# Predictions of a model fitted to DFT for real and hypothetical materials

Compound, Symmetry, Method, Static dielectric constant κ
Sr3Sn2As4, "P21/c, No. 14", ML-r2SCAN and r2SCAN+rVV10, 16
Ba4AsPO, "Cmcm, No. 63", ML-r²SCAN, 44
CaHo2O4, Pnma, ML-r²SCAN, 25
Rb3Dy2Br9, "R-3c, No. 167", ML-r2SCAN and r2SCAN+rVV10, 7
K2CuHCl6, P21/c, ML-r2SCAN and r2SCAN+rVV10, 7
Cs3RbNb3N7, "R3m, No. 160", ML-r²SCAN, 14
CuP2O4, "P42/mbc, No. 135", ML-r2SCAN and HSE06, 5.5
Ca3Zn3Mo4Se8S6, "Pca21, No. 29", ML-r2SCAN and r2SCAN+rVV10, 13